Estimated by a model fitted to DFT

We ran ML-predicted HSE06 on S occupying one O site in the first coordination shell of the Si-on-O substitution in β-Ga2O3 and found that its stabilization energy of the pair in S_O(0) + Si_O(+4) → S_O–Si_O(+4) is 0.05 eV.
We ran ML-predicted HSE06 on a single Mn atom replacing Al directly beside the Ga_Al substitutional defect in corundum (Al2O3) and found that its binding energy evaluated at mid-gap is 0 eV.
We ran estimated HSE06 on a complex of Br on the O site and a Be interstitial in bixbyite In2O3 (space group Ia-3) and found that its binding energy of the complex formed via Br_O(+1) + Be_i(+2) → Br_O–Be_i(+3) is -0.67 eV.
We ran ML-estimated HSE06 on B replacing a Ge atom paired with Hf at a Ge site in alpha-quartz GeO2 and found that its binding energy at E_F = mid-gap is 0.28 eV.